Crystal & Symmetry & System & Method & Remark & Result \\
\hline
LaHf2Mn4Co3Cu9 & Fmm2 & - & ML-r²SCAN & - & ΔE$_{f}$ -0.09 eV atom⁻¹ \\
monoclinic Cu$_{5}$VO$_{6}$(AsO$_{4}$) & No. 14 & temperature: 300 K & ML-r²SCAN+U & - & isotopically pure lattice thermal conductivity 2.31 W/m·K \\
Cu2S4Tl2U & C2/m, no. 12 & U–Cu antisite pair, charge: 0 & ML-r²SCAN+rVV10 & - & formation energy of a close antisite pair 2.84 eV \\
ZrSnO3 & R-3 & interstitial Cu & an ML model of the study of a defect (r²SCAN+rVV10, against HSE06's band edges) & further charges may be stable & formation energy of the defect with the Fermi level at mid-gap, under growth conditions that favour it 1.43 eV \\
CaBa4O8 & P63/mmc & - & ML-r²SCAN+U+rVV10 & - & modulus of elasticity in shear 37.4 GPa \\
tetragonal Sc$_{5}$Rh$_{4}$Ag intermetallic & No. 123 & - & ML-r²SCAN & - & bulk elastic modulus 130 GPa \\
alpha-bismuth tantalate & - & interstitial H & an ML model of the study of a defect (r²SCAN, against HSE06's band edges) & further charges may be stable & formation energy of the defect with the Fermi level at mid-gap, under growth conditions that favour it 0.17 eV \\
amorphous Si33Ge16Te51 & - & - & ML-r²SCAN & a learned potential made the glass & static dielectric constant 14.5 \\
orthorhombic potassium copper sulfide KCuS & No. 62 & Au atom occupying a Cu lattice site & ML-HSE & further charges may be stable & acceptor ionization energy (0/1-) 2.74 eV \\
orthorhombic Zn$_{2}$GaCu$_{2}$Pt$_{5}$ intermetallic & No. 55 & - & ML-r²SCAN, quasi-harmonic to first order & - & mean linear thermal expansion coefficient at 300 K from r2SCAN 12.0 ppm/K \\
monoclinic sodium vanadium fluoride Na$_{2}$VF$_{5}$ & No. 15 & - & ML-r²SCAN & - & bulk elastic modulus 49.1 GPa \\
Zn & P63/mmc & dilute Ba solute & ML-r²SCAN & - & E$_{sol}$ relative to the pure solute element 2.41 eV \\
In$_{0.75}$Ga$_{0.25}$As$_{0.4375}$P$_{0.5625}$/In$_{0.8125}$Al$_{0.1875}$As$_{0.9375}$P$_{0.0625}$ heterojunction, pseudomorphic on GaSb(110) & - & - & ML-HSE06+SOC & this method failed a lab check & band offset CBM(In$_{0.8125}$Al$_{0.1875}$As$_{0.9375}$P$_{0.0625}$) − CBM(In$_{0.75}$Ga$_{0.25}$As$_{0.4375}$P$_{0.5625}$) 0.11 eV \\
rhombohedral K$_{6}$Mg$_{4}$O(CO$_{3}$)$_{6}$ & No. 148 & - & ML-HSE & - & estimated band-gap energy 6.52 eV \\
orthorhombic Ca$_{2}$SnO$_{4}$ (calcium orthostannate) & No. 55 & Sr atom occupying a Sn lattice site, at the defect's most favorable μ limit & ML-r²SCAN with HSE06 band edges & further charges may be stable & defect formation energy at mid-gap 2.30 eV \\
cubic ScTaCoRu intermetallic & No. 216 & (110) surface & ML-r²SCAN & - & surface energy per unit area 2.22 J/m2 \\